These calculated values have been blurred a little, so none is exact

approximate hybrid DFT (HSE06) run on 4H-carborundum, beryllium–sulfur complex (BeSi–SC) finished: Eb (energy released on pairing) for (Be_Si–S_C)⁺ formed from Be_Si⁻ + S_C²⁺ = 2.02 eV
approximate hybrid DFT (HSE06) run on α-aluminum(III) oxide (space group R3̄c), carbon–calcium complex (CAl–CaAl) (remark: the host may rearrange around C_Al(-2)) finished: Eb (energy released on pairing) for (C_Al–Ca_Al)³⁻ formed from C_Al²⁻ + Ca_Al⁻ = 0.08 eV